Q: What does ML-r2SCAN give for Ho₂Sc₃Co₂Ni₂ (P1)?
A: The longitudinal wave speed c_L is 4.10 km/s.

Task: estimate the ML-r2SCAN result for Y₃AgAl₃Sn₂ (P-62m).
Answer: longitudinal wave speed c_L 4.84 km/s

Task: estimate the ML-r2SCAN result for cubic Laves phase LaIr₂.
Answer: longitudinal wave speed c_L 4.27 km/s

Q: What does ML-r2SCAN+rVV10 give for BaInAs (Pnma)?
A: The longitudinal wave speed c_L is 3.54 km/s.

Q: What does ML-r2SCAN give for Ta5Ru6Zn (Immm)?
A: The longitudinal wave speed c_L is 5.17 km/s.

Task: estimate the ML-r2SCAN result for SrPrRh₄ (F-43m).
Answer: longitudinal wave speed c_L 4.58 km/s

Task: estimate the ML-r2SCAN result for YMn₆Sn₆ (P6/mmm).
Answer: longitudinal wave speed c_L 4.15 km/s

Task: estimate the ML-r2SCAN result for SrGa₂Si₃Ir₃Au₂ (Pmc2₁).
Answer: longitudinal wave speed c_L 4.55 km/s

Q: What does ML-r2SCAN give for Ce₂YV₂Ni₂Ir₂ (P2/m)?
A: The longitudinal wave speed c_L is 4.25 km/s.

Q: What does ML-r2SCAN give for Al₅Cu₈Ag₂ (P222)?
A: The longitudinal wave speed c_L is 5.36 km/s.

Q: What does ML-r2SCAN give for BaPd₂Ga₆ (P4/mmm)?
A: The longitudinal wave speed c_L is 3.97 km/s.

Task: estimate the ML-r2SCAN+U result for Ge₃N₂O₈ (P2₁/c).
Answer: longitudinal wave speed c_L 3.26 km/s

Task: estimate the ML-r2SCAN result for CrY₁₀ (Fd-3m).
Answer: longitudinal wave speed c_L 3.98 km/s

Task: estimate the ML-r2SCAN+rVV10 result for N₉H₆NbO₃ (P2₁/m).
Answer: longitudinal wave speed c_L 4.13 km/s

Task: estimate the ML-r2SCAN result for Ca₂TiO₄ (C2/m).
Answer: longitudinal wave speed c_L 7.41 km/s

Q: What does ML-r2SCAN give for Tl₅GaS₄ (Pmmn)?
A: The longitudinal wave speed c_L is 2.07 km/s.

Q: What does ML-r2SCAN give for SmBS₃ (Pna2₁)?
A: The longitudinal wave speed c_L is 4.76 km/s.

Task: estimate the ML-r2SCAN+rVV10 result for MnZrTe₄ (P2/m).
Answer: longitudinal wave speed c_L 2.74 km/s

Q: What does ML-r2SCAN give for Lu10PoPd21Au6 (P4/mmm)?
A: The longitudinal wave speed c_L is 3.88 km/s.

Q: What does ML-r2SCAN give for W₆Cr₅Ti (Immm)?
A: The longitudinal wave speed c_L is 5.57 km/s.

Task: estimate the ML-r2SCAN result for ordered SrIn₀.₅Al₂.₅ (Amm2).
Answer: longitudinal wave speed c_L 4.99 km/s

Q: What does ML-r2SCAN give for Zr2SnGa3 (Cm)?
A: The longitudinal wave speed c_L is 4.98 km/s.

Task: estimate the ML-r2SCAN result for YPdGa (Pnma).
Answer: longitudinal wave speed c_L 4.31 km/s

Task: estimate the ML-r2SCAN result for Sc₅NiSe₄ (I4/m).
Answer: longitudinal wave speed c_L 5.34 km/s